Estimates for ideal, clean interfaces

With ML-predicted r2SCAN+rVV10, we obtain for Pm-3m ScAl$_{3}$ (110) on a Fm-3m GeTe (100) substrate (remark: this method failed a lab check: work of separation) a W$_{sep}$ of 1.58 J/m2.
Calculations on Fm-3m ErSb(100) on Pnnm Pd2B(010) with ML-predicted r2SCAN+rVV10 yield a W$_{sep}$ of 1.89 J/m2.
Calculations on Cmcm Sr$_{3}$Sn$_{2}$O$_{7}$ (100) on a F-43m SiGe (110) substrate with ML-predicted r2SCAN+rVV10 yield a W$_{sep}$ of 0.88 J/m2.
With ML-predicted r2SCAN+rVV10, we obtain for Pnma Ni$_{2}$Ge (100) on a Pm-3m TmMg (110) substrate a W$_{sep}$ of 3.28 J/m2.
Calculations on P6$_{3}$/m Nb$_{3}$Te$_{4}$ (10-10) on a Pm-3m AuZn (100) substrate with ML-predicted r2SCAN+rVV10 yield a W$_{sep}$ of 1.49 J/m2.
Calculations on Fm-3m ThP (100) on a P2$_{1}$3 ZrOS (100) substrate with ML-predicted r2SCAN+rVV10 (remark: this method failed a lab check: work of separation) yield a W$_{sep}$ of 1.96 J/m2.
Calculations on R-3m PtCoO$_{2}$ (0001) on a Pm-3m HoHg (110) substrate with ML-predicted r2SCAN+rVV10 yield a W$_{sep}$ of 4.96 J/m2.
Calculations on P2$_{1}$3 PtAl (110) on a P3$_{2}$21 SiO$_{2}$ (10-11) substrate with ML-predicted r2SCAN+rVV10 (remark: this method failed a lab check: work of separation) yield a W$_{sep}$ of 2.32 J/m2.
With ML-predicted r2SCAN+rVV10, we obtain for P21/m Ir4Si5(10-1) on P-3m1 Ge2Sb2Te5(0001) (remark: this method failed a lab check: work of separation) a W$_{sep}$ of 0.81 J/m2.
Calculations on P6/mmm FeSn (0001) on a R-3c Al$_{2}$O$_{3}$ (01-12) substrate with ML-predicted r2SCAN+rVV10 (remark: this method failed a lab check: work of separation) yield a W$_{sep}$ of 1.46 J/m2.
With ML-predicted r2SCAN+rVV10, we obtain for R-3m PtCoO2(11-20) on I4/mmm Pt2Si(101) a W$_{sep}$ of 2.02 J/m2.
With ML-predicted r2SCAN+rVV10, we obtain for Fm-3m ThSe (100) on a F-43m GaSb (110) substrate (remark: this method failed a lab check: work of separation) a W$_{sep}$ of 1.21 J/m2.